We used a machine-learned model to estimate what the named method would give for every value below; these are not calculations or measurements. Some random noise has been added.

Turning to W(110) on polar orthorhombic hafnia-type ZrO2(110) with N at 8.1 atoms per nm² where the two meet (remark: not checked against measurements), the surrogate r2SCAN relaxed work of separation amounts to 1.0 J/m2.
Going by surrogate r2SCAN, the bulk-to-interface transfer energy (dopant energy at the best interface site minus that in the semiconductor) for Ni3Sn4 on Si(111) with one Cu atom in an interstitial position at the interface (remark: an idealized interface) should be -1.5 eV.
Surrogate r2SCAN puts the interfacial dopant segregation energy for an extra Co atom between lattice sites at the buried interface of V3Ge (relaxed from COD 1538974)-covered Si(111) (remark: an idealized interface) at -2.70 eV.
In the case of the nearest-neighbour pair of the C-on-O substitution and the Ba_Sc substitutional defect in Sc2O3 (Ia-3), the pair dissociation energy (energy needed to split the neutral pair into isolated neutral defects) from surrogate HSE06 is about 1.0 eV.
We consider a single Be atom replacing Si directly beside substitutional Ni on the Ge site in SiGe (F-43m), for which the surrogate HSE06 binding energy (neutral pair relative to its separate neutral parts, positive if bound) is 0.15 eV.
Surrogate HSE06 predicts the pair binding energy (neutral charge states, negative if unbound) for the nearest-neighbour pair of an extra Co atom between lattice sites and one Re atom in place of a host Ge atom in Ge (Fd-3m) to be 1.4 eV.
In this work, the defect-pair binding energy (all species neutral, positive for attraction) for an interstitial vanadium atom immediately neighbouring one Zn atom in an interstitial position in AlAs (F-43m) at the surrogate HSE06 level is about 1.0 eV.
In the surrogate r2SCAN description of the Ti(0001)/Ti-ended Ti5Si3(10-11) (Mn5Si3 structure) boundary decorated with 12.3 atoms/nm² of Mn (remark: not checked against measurements), the relaxed work of adhesion is about 4.99 J/m2.
For a defect pair in bulk 2H-MoS2 with Mn on the Mo sublattice next to the Mn_Mo substitutional defect (remark: all defects neutral), the binding energy expected from surrogate HSE06 is about 0.99 eV.
The impurity-modified work of separation that surrogate r2SCAN assigns to Sn(100) bonded to ZnO(10-10) (wurtzite structure) with Mn at an areal density of 11.1 nm^-2 in between (remark: not checked against measurements) is about 1.1 J/m2.
Surrogate r2SCAN+rVV10 | the CuAu(101)/SiC(11-20) (4H structure) interface with C at a dose of 6.5e14 cm^-2 (remark: this method failed its lab check) | work of separation (relaxed separated slabs minus the joined interface, per unit area, with the impurity on its preferred side) | about 2.1 J/m²
Here the defect-defect binding energy for B substituting for Ge directly beside C substituting for Si in SiGe, ordered as zinc blende (the real alloy is random) (remark: all defects neutral) is given by surrogate HSE06 as -0.5 eV.
For substitutional Ca on the Sr site and the Hf-on-Ti substitution side by side in SrTiO3 (I4/mcm), the neutral complex binding energy at the surrogate HSE06 level of theory is about 0.6 eV.
When Pd(111) bonded to PtCoO2(11-20) (delafossite structure) with 1.2e15 atoms/cm² of F in between (remark: not checked against measurements) is treated with surrogate r2SCAN, the relaxed adhesion energy (work per area to split the interface, minimized over which surface keeps the impurity) is 2.02 J/m².
Applied to one Zn atom in place of a host Si atom and one Ba atom in place of a host Si atom on neighbouring sites in Si (Fd-3m) (remark: all defects neutral), surrogate HSE06 gives the defect-defect binding energy as 2.05 eV.
